Machine-learning estimates, not calculations

With ML-predicted r2SCAN+rVV10, we obtain for Au(111) [Fm3̄m] on a LaBr₃(101̄0) [P6₃/m] substrate (remark: this method failed a lab check: work of separation) a work of separation of 0.39 J/m^2.
With ML-predicted r2SCAN+rVV10, we obtain for MnIr(112) [P4/mmm] on a Pr₂O₂Se(0001) [P3̄m1] substrate (remark: this method failed a lab check: work of separation) a work of separation of 1.72 J/m^2.
With ML-predicted r2SCAN+rVV10, we obtain for Ga₂O₃(011̄2) [R3̄c] on a CaMoO₄(001) [I4₁/a] substrate a work of separation of 1.61 J/m^2.
Calculations on I-43m Pd16S7(110) on Pm-3m Ca3PN(110) with ML-predicted r2SCAN+rVV10 (remark: this method failed a lab check: work of separation) yield a work of separation of 2.35 J/m^2.